Surrogate-model predictions

With surrogate HSE, we obtain for a complex of a phosphorus dopant on a nitrogen site and an indium dopant on an aluminum site (P_{N}–In_{Al}) in wurtzite AlN an association energy for In_{Al}⁰ + P_{N}⁰ ⇌ (In_{Al}-P_{N})⁰ (energy released on pairing) of -0.05 eV.
Calculations on H migration by the interstitial mechanism in ZnTe (F-43m) (zinc-blende, charge +1) with ML-estimated r²SCAN yield a migration barrier of 0.48 eV.
Calculations on the barium–vacancy pair moving on the boron sublattice in zinc-blende BAs (doubly positive) with surrogate r²SCAN yield a migration barrier of 3.72 eV.
Calculations on a complex of a boron dopant on a cerium site and an aluminum dopant on a cerium site (B_{Ce}–Al_{Ce}) in ceria (CeO2) with surrogate HSE yield an association energy for Al_{Ce}²⁺ + B_{Ce}⁺ ⇌ (Al_{Ce}-B_{Ce})³⁺ (energy released on pairing) of 0.95 eV.
With ML-HSE, we obtain for B on Zn's site next to Cd on Zn's site in InGaZnO4 (P2/m) (an ordered alloy) an association energy for B_{Zn}⁺ + Cd_{Zn}⁰ ⇌ (B_{Zn}-Cd_{Zn})⁺ (energy released on pairing) of 0.2 eV.
Calculations on a complex of a strontium dopant on an indium site and a lanthanum dopant on an indium site (Sr_{In}–La_{In}) in cubic In2O3 with ML-predicted HSE (remark: shallow levels aren't counted) yield a (0/-) thermodynamic transition level above the valence band edge of 0.85 eV.
Calculations on As on In's site next to N on P's site in zinc-blende InP (F-43m) with ML-predicted HSE yield an association energy for As_{In}²⁺ + N_{P}⁰ ⇌ (As_{In}-N_{P})²⁺ (energy released on pairing) of -0.08 eV.
With ML-HSE, we obtain for a complex of a chlorine dopant on an oxygen site and a carbon dopant on a zirconium site (Cl_{O}–C_{Zr}) in monoclinic ZrO2 (P21/c) an association energy for C_{Zr}⁴⁻ + Cl_{O}⁰ ⇌ (C_{Zr}-Cl_{O})⁴⁻ (energy released on pairing) of 2.6 eV.
With ML-predicted HSE, we obtain for a complex of a gallium dopant on a lanthanum site and a carbon dopant on an oxygen site (Ga_{La}–C_{O}) in A-type La2O3 an association energy for C_{O}²⁻ + Ga_{La}⁰ ⇌ (C_{O}-Ga_{La})²⁻ (energy released on pairing) of 1.15 eV.
With ML-predicted HSE, we obtain for a complex of a selenium interstitial and beryllium at an interstitial site (Se_{i}–Be_{i}) in 2H-WSe2 (P63/mmc) an association energy for Be_{i}⁺ + Se_{i}⁰ ⇌ (Be_{i}-Se_{i})⁺ (energy released on pairing) of 0.32 eV.
Calculations on a complex of manganese at an interstitial site and a lattice vacancy (Mn_{i}–V_{Si}) in Si-I with ML-HSE yield an association energy for V_{Si}⁻ + Mn_{i}⁰ ⇌ (V_{Si}-Mn_{i})⁻ (energy released on pairing) of 2.93 eV.
Calculations on a complex of nitrogen at an interstitial site and a cadmium dopant on an aluminum site (N_{i}–Cd_{Al}) in zinc-blende AlAs with ML-predicted HSE yield an association energy for EF at midgap (energy released on pairing) of -0.02 eV.